Surrogate-model predictions

surrogate HSE06 gives the Nb_Si-P_N pair in β-Si3N4 a binding energy associated with Nb_Si(-1) + P_N(-1) → Nb_Si–P_N(-2) of 0.89 eV.
ML-predicted HSE06 gives As at a site normally held by Ga next to the P-on-N substitution in wurtzite GaN in P63mc a binding energy (positive if they attract) (between neutral defects) of 0.76 eV.
ML-predicted HSE06 gives B on Si's site next to Cd on Si's site in sinoite (Si2N2O) a binding energy (positive if they attract) (B_Si(-1) + Cd_Si(0) → B_Si–Cd_Si(-1)) of 1.01 eV.
ML-predicted HSE06 gives the Mn_B-Ti_B complex in cubic BAs in F-43m a reaction energy gain for Mn_B(0) + Ti_B(0) → Mn_B–Ti_B(0) of 0.22 eV.